Estimates, from a fitted model

ML-estimated total thermal conductivity [W/(cm K)]
Sn₄NiEr 0.20
Er₀.₁₂Dy₁.₈₈O₃ (Ia3̄) 0.066
NiYP₂ 0.15
Rb₀.₀₁₁Cu₀.₅₃₉Ag₀.₄InTe₂ (I4̄2d) 0.016
CaMg2P2 (P-3m1) 0.066
SnCdSb₂ 0.034
Cd₄ZnSe₂I₂Cl₄ 0.0056
potassium trithioantimonate(III) (K₃SbS₃) 0.011
Cs4GeO4 0.0066
Sr2Mo3O8 0.050
KAsS2 (P21/c) 0.015
CsV3O8 0.016
AgNbN₂ 0.074
LiY₀.₉₃Lu₀.₀₇F₄ 0.051
Ge0.8Si0.2O2 0.064
CaBCl5 (C2/c) 0.013
Cd3Ge2Te6 0.009
Ho₁.₉₈Eu₀.₀₂Hf₂O₇ 0.018
Ag₃KS₂ 0.0047
Ca₃.₁₅Er₀.₈₅Bi₃ 0.012
Rb₂K₃Cl₅ 0.026
Pd₃Se₄ 0.077
HgNaI₂ (I4/mcm) 0.0046
ZnSnP₁.₄₆As₀.₅₄ 0.038